Machine-learning estimates for known or invented materials (not calculations)

Cmcm Nb2B3(010) on F-43m TiCoSb(110)
functional: ML-r²SCAN+rVV10 with HSE06 band edges
remark: this method failed a lab check
n-type barrier height: 0.67 eV

Co$_{2}$FeAl (111) [Fm$\bar{3}$m]/CdP$_{2}$ (100) [Pna2$_{1}$], fit 2
functional: ML-r²SCAN+rVV10 with HSE06 band edges
remark: this method failed a lab check
n-type barrier height: 0.98 eV

SrMg (100) [Pm$\bar{3}$m]/Cs$_{2}$SnCl$_{6}$ (110) [Fm$\bar{3}$m]
functional: ML-r²SCAN+rVV10 with HSE06 band edges
remark: this method failed a lab check
n-type barrier height: -0.11 eV

Nb$_{3}$Si$_{2}$ (111) [P4/mbm]/ZnPdF$_{6}$ (0001) [R$\bar{3}$]
functional: ML-r²SCAN+rVV10 with HSE06 band edges
remark: this method failed a lab check
n-type barrier height: 0.54 eV